ML-r2SCAN predicts that the (01-12) CuNi2Co2 surface in R3m has an adsorption energy of O by r2SCAN of -0.2 eV.
ML-HSE06 gives the (10-11) La4Ba3O9 surface in R32 (from the bulk band edges) an ionization energy of 4.9 eV.
ML-r2SCAN gives LiLaPt in Cmcm a formation energy of -0.9 eV per atom.
ML-r2SCAN gives Al in Pd at 700 K a free energy of segregation to grain boundaries of -0.2 eV.
ML-r²SCAN+rVV10 gives Ni(001) on LiGaO2(100) (β-NaFeO2 structure) (remark: this method failed a lab check) a work of separation of 2.2 J/m².
ML-HSE06 predicts that Sn2PtNiZr2 in P-1 has a predicted band gap of 0.5 eV.
ML-r2SCAN gives the (10-1) MoCo2PS7 surface in P21 a work function of 5.4 eV.
ML-r2SCAN gives Cu2Mg17Se2S16 in C2/c a hole mass of 2.7 m_e.
ML-HSE06 on a learned potential's paths predicts that lanthanum hopping between interstitial positions in FeLa3O6 in Ia-3 (ion charge: 3, path: the easiest) has a migration barrier of 1.0 eV.
ML-r2SCAN predicts that the (10-11) W6ZrLi8N12 surface in P-31m has an ionization energy of 3.0 eV.
ML-r²SCAN+rVV10 gives C26H36F4O8Zn in P-1 a formation energy of -0.4 eV per atom.
ML-r2SCAN predicts that TiNbV9W4 in F-43m has a bulk modulus of 228 GPa.
ML-r²SCAN+rVV10 predicts that Ima2 Ba2In2O5(100) on Pnma Ba3GeO(010) (remark: this method failed a lab check) has a work of separation of 2.3 J/m².
ML-r²SCAN+rVV10 gives CdHg3Sb9Te3 in Pc (remark: without LO-TO splitting) a highest zone-center phonon of 180 cm⁻¹.
ML-GW (G0W0@HSE06) predicts that AgRb5Ge2S8 in Immm has a predicted band gap of 2.8 eV.
an ML model of a dielectric-dependent hybrid + spin-orbit coupling gives PbHfO3/PbTiO3 on GdScO3(001) (remark: this method failed a lab check) an electron barrier from the first layer into the second of -0.6 eV.